Output of a DFT surrogate for known or invented materials:

compound  space group  case  method  remark  result
intermetallic LaHf₅Ga₂  Immm  (103) face  ML-r2SCAN+rVV10  -  surface energy 1.79 J/m2
CaCO₃ (0001) (R3̄c)/CaWO₄ (001) (I4₁/a) interface  -  -  ML-r2SCAN+rVV10 with HSE06 band edges  -  valence offset (film less substrate) 1.07 eV
amorphous Si₀.₆₉Ga₀.₁₈Ge₀.₀₇As₀.₀₆  -  -  ML-r2SCAN+D3  a learned potential made the glass  formation energy -0.45 eV/atom
CdZnTe₂ (110)/Mo₃S₄ interface  -  -  ML-DFT (r2SCAN)  -  interface energy 0.60 J/m²